These calculated values have been blurred a little, so none is exact.

Based on approximate r2SCAN, the interface segregation energy with respect to a bulk-like site in GaAs for Cd incorporated on Al or Ga sites at the Al0.5Ga0.5As/GaAs(001) heterojunction interface (incorporated dose: 1.56x10^14 at/cm2) is estimated at about -0.1 eV.
For the valence band offset (BN relative to BaTiO3) of the zinc-blende BN (100)/tetragonal BaTiO3 (100) heterojunction, approximate r2SCAN+rVV10 with HSE06 band edges yields 1.73 eV.
Modelling Al-site Hf neighboring Al-site Zr (Hf(Al)–Zr(Al)) in wurtzite aluminium nitride (P63mc, no. 186) with approximate HSE06, one finds that the pair binding energy (isolated defects minus complex) for Hf(Al)[0] + Zr(Al)[0] -> (Hf(Al)-Zr(Al))[0] is about 1.03 eV.
[approximate r2SCAN] The ΔE_m ([0 0 1] direction) for diffusion of interstitial Ru in orthorhombic Si2N2O (disilicon dinitride oxide) (Cmc21, no. 36, orthorhombic, q = +1, unpaired electrons: 3) is 0.7 eV.
For reference, the approximate r2SCAN 3D migration barrier for diffusion of interstitial Sn in cubic Si (elemental silicon) (Fd-3m, no. 227, diamond-cubic, q = +2) is about 1.90 eV.
The value we adopt for the approximate r2SCAN (Ansatz, on VASP's structure, k points: 4, spin orbit: False) change in n-type Schottky barrier height of sample 3 of the Si0.5Ge0.5/amorphous Ti0.62(Si,Ge)0.38 junction with Si replaced by In at site 1 of plane 1 (neighbour shell of 3 Ti, 2 Ge and 1 Si) is about -0.1 eV.
With exchange and correlation described by approximate r2SCAN+rVV10, the ideal work of separation (W_sep) for P63/mmc Cd(0001) on I4/mmm Mn3Ga(112) is about 1.71 J/m2.
The migration energy in the (0 0 1) plane obtained with approximate r2SCAN for diffusion of Ta-site Zn via Ta vacancies in hexagonal TaN (tantalum(III) nitride) (P-6m2, no. 187, WC-type) is about 3.0 eV.
Applied to Bi on a lattice site neighboring interstitial Si (Bi(Si)–Si(i)) in diamond cubic elemental silicon (Fd-3m, no. 227), approximate HSE06 gives the pair binding energy (isolated defects minus complex) for neutral defects as about 0.3 eV.
Next is the junction between AlP0.6875Sb0.3125 and Ge, (110) orientation, at the in-plane lattice constant of Ge, where approximate HSE06 with spin–orbit coupling puts the valence band offset (AlP0.6875Sb0.3125 relative to Ge) at about -0.88 eV.
With approximate HSE06, the (0/2+) charge transition level below the CBM for Al-site Hf neighboring O-site N (Hf(Al)–N(O)) in rhombohedral lanthanum aluminium oxide (R-3c, no. 167) is about 4.25 eV.
System: a Ru5Si3 (100)/ZrSiSe (001) junction; functional: approximate r2SCAN+rVV10; ideal work of separation (W_sep): about 1.45 J/m2.
System: tungsten in nickel at 700 K; functional: approximate r2SCAN; free energy of grain boundary segregation: -0.3 eV.
For the valence band offset (Si0.71875Ge0.28125 relative to Ge0.90625Sn0.09375) for Si0.71875Ge0.28125/Ge0.90625Sn0.09375 on Ge(001), the approximate HSE06 with spin–orbit coupling value is about -0.8 eV.
Based on approximate r2SCAN, the pair binding energy (isolated defects minus complex) for Li(Ga)[2-] + Ti(Ga)[+] -> (Li(Ga)-Ti(Ga))[-] for Li on Ga's site next to Ti on Ga's site in beta-Ga2O3 (C2/m) is estimated at 1.14 eV.
Within the approximate r2SCAN approximation, the pair binding energy (isolated defects minus complex) for C(Si)[0] + N(i)[0] -> (C(Si)-N(i))[0] for C on the Si site neighboring the N interstitial (C(Si)–N(i)) in 4H-carborundum (remark: C_Si–N_i(0) can rearrange into a lower defect; C_Si–N_i can rearrange into a lower defect; N_i can rearrange into a lower defect) takes the value 1.66 eV.
Within approximate r2SCAN, the interface segregation energy with respect to a bulk-like site in Si0.5Ge0.5 for sulfur replacing germanium or silicon at the interface of Si0.5Ge0.5 grown on (001)-oriented germanium (incorporated dose: 1.55x10^14 at/cm2) (remark: the alloy is an ordered stand-in) comes to about 0.07 eV.
